Estimates only: a machine-learned model predicted what each named method would give, and no value below is a calculation or measurement. Some random noise has been added.

Note on an interstitial Pt atom with the Y_Al substitutional defect as its nearest neighbour in rhombohedral LaAlO3: neutral-pair binding energy with estimated HSE06 is 1.32 eV.
Q: What is the estimated HSE06 defect-pair binding energy for substitutional As on the W site directly beside an adsorbed F atom in monolayer WSe2 (remark: all defects neutral)? A: 1.3 eV.
What does estimated HSE06 give for the defect-defect binding energy of a vacant O site and the La_Sr substitutional defect on neighbouring sites in tetragonal SrTiO3 (remark: all defects neutral)? 0.2 eV.
For the binding energy (drop in energy from two distant neutral defects to one neutral pair) of a single vacancy as a nearest neighbour of a single Ca atom replacing C in C (Fd-3m), estimated HSE06 yields 8.2 eV.
The estimated HSE06 value of the defect-pair binding energy (all species neutral, positive for attraction) for a vacancy left by a missing Sc atom with substitutional Mn on the Sc site as its nearest neighbour in bixbyite Sc2O3 is about 1.9 eV.
